A fitted model's guesses for possibly hypothetical materials:

Within ML-HSE, Te on Al's site in Cu2Al2TeS3 (C2) (remark: further charges may be stable) is found to have a (1+/0) donor level above the valence band of 0.82 eV.

Within ML-HSE, Ho on Ag's site in AgInSeS (Cc) (remark: further charges may be stable; 4f levels left out) is found to have a (1+/0) donor level above the valence band of 1.23 eV.

Ge at the In position in Al1 In1 S3 (P6₃mc, #186) was studied in ML-r2SCAN+rVV10 with HSE06 band edges (remark: further charges may be stable), where its (1+/0) donor level above the valence band equals 1.77 eV.

Within ML-DD-RSH-CAM, a S monovacancy in Hg1 Li5 S8 Ti1 Tl1 Zn1 (P1̄, #2) (remark: further charges may be stable) is found to have a (1+/0) donor level above the valence band of 1.63 eV.

Within ML-HSE, F at the S position in Ag2 In2 S3 Se1 (C2, #5) (remark: further charges may be stable) is found to have a (1+/0) donor level above the valence band of 1.36 eV.

Hf at the Ga position in Al1 Ga1 N2 (Pna2₁, #33) was studied in ML-DD-RSH-CAM (remark: further charges may be stable), where its (1+/0) donor level above the valence band equals 4.97 eV.

Ca at the Ba position in Ba5 O6 Sr1 (C2/m, #12) was studied in ML-HSE (remark: further charges may be stable), where its (1+/0) donor level above the valence band equals 0.13 eV.

La at the Ca position in olivine-type Ca₂SiSe₄ was studied in ML-DD-RSH-CAM (remark: further charges may be stable), where its (1+/0) donor level above the valence band equals 3.45 eV.

Within ML-HSE, Br at the O position in Mg1 O4 Zn3 (Cm, #8) (remark: further charges may be stable) is found to have a (1+/0) donor level above the valence band of 3.05 eV.

F at the Se position in Ba3 Br1 In1 Se4 (I4/mcm, #140) was studied in ML-r2SCAN+rVV10 with HSE06 band edges (remark: further charges may be stable), where its (1+/0) donor level above the valence band equals 2.08 eV.

Within ML-HSE, a Te monovacancy in Fr1 Pt2 Te3 (R3̄m, #166) (remark: further charges may be stable) is found to have a (1+/0) donor level above the valence band of 0.22 eV.

Sr on Ag's site in Np3AgGeSe7 (P63) was studied in ML-HSE (remark: further charges may be stable), where its (1+/0) donor level above the valence band equals 1.71 eV.

Within ML-r2SCAN with HSE06 band edges, Ga at the In position in In1 La3 O6 (Cmc2₁, #36) (remark: further charges may be stable) is found to have a (1+/0) donor level above the valence band of 0.75 eV.

Mn at the Zn position in Mg3 Se4 Zn1 (P4̄3m, #215) was studied in ML-r2SCAN+rVV10 with HSE06 band edges (remark: further charges may be stable), where its (1+/0) donor level above the valence band equals 0.27 eV.

Within ML-HSE, interstitial H in As2 O9 Zn4 (P2₁/c, #14) (remark: further charges may be stable) is found to have a (1+/0) donor level above the valence band of 3.76 eV.

Within ML-r2SCAN with HSE06 band edges, a W-on-Sc antisite in N3 Sc1 W1 (R3c, #161) (remark: further charges may be stable) is found to have a (1+/0) donor level above the valence band of 2.46 eV.